# Surrogate-model predictions for real and hypothetical materials (not calculations)

[ML-r2SCAN+rVV10] In(101)/Pt-terminated PtCoO2(0001) interface (remark: this method failed a lab check): separation work = 4.1 J/m²
[ML-r2SCAN+rVV10 with HSE06 band edges] La(001)/baddeleyite-type ZrO2(−111) interface: ΦBn = 0.8 eV